| crystal | method | remark | valence offset (film less substrate) [eV] |
|---|---|---|---|
| Fm-3m SnTe(111) on R-3m LaSb5O12(10-11), coincidence cell 2 | ML-r2SCAN+rVV10 with HSE06 band edges | - | 3.57 |
| P-4m2 Si3Ge(210) [diamond structure (310)] on P212121 BaGeO3(001) | ML-r2SCAN+rVV10 with HSE06 band edges | - | 4.42 |
| R-3m Ba3Nb2O8(01-12) on R3m InSe(0001) | ML-r2SCAN+rVV10 with HSE06 band edges | - | -1.40 |
| R-3m B6P(01-12) on P63/mmc BaNiO3(11-20) | ML-r2SCAN+rVV10 with HSE06 band edges | - | 1.40 |
| P-3m1 MgCl2(0001) on P43212 ZnP2(001) | ML-r2SCAN+rVV10 with HSE06 band edges | - | -3.98 |
| P-3m1 HfSe2(0001) on P3221 SiO2(10-10) | ML-r2SCAN+rVV10 with HSE06 band edges | - | 3.76 |
| P41212 SiO2(101) on I-4 Cu2ZnSnS4(100) | ML-r2SCAN+rVV10 with HSE06 band edges | - | -3.62 |
| F-43m YPtSb(110) on P21/m HfSe3(001), fit 2 | ML-r2SCAN+rVV10 with HSE06 band edges | - | 0.81 |
| P-3m1 AgScSe2(10-12) on P-3m1 La2O3(0001) | ML-r2SCAN+rVV10 with HSE06 band edges | - | 2.26 |
| Fm-3m LiBr(100) on P42/mnm TiO2(100) | ML-r2SCAN+rVV10 with HSE06 band edges | - | 1.21 |
| C2/c LuNbO4(110) on Fm-3m MgO(100) | ML-r2SCAN+rVV10 with HSE06 band edges | - | -0.19 |
| I-42m Cu2CdSiTe4(110) on P42/nmc HfO2(001) | ML-r2SCAN+rVV10 with HSE06 band edges | - | 3.99 |
| P-4m2 Si3Ge(112) [diamond structure (110)] on I4/mmm Bi2O2Se(103) | ML-r2SCAN+rVV10 with HSE06 band edges | - | 1.12 |
| Pnma Na2S5(110) on P4/mmm K2PtCl4(001) | ML-r2SCAN+rVV10 with HSE06 band edges | - | 0.66 |
| R-3 MnTiO3(01-12) on I4/mcm BaTe2(100) | ML-r2SCAN+rVV10 with HSE06 band edges | - | -1.95 |
| P-3m1 Sm2O2S(0001) on F-43m ZnSe(110) | ML-r2SCAN+rVV10 with HSE06 band edges | 4f levels left out | -0.78 |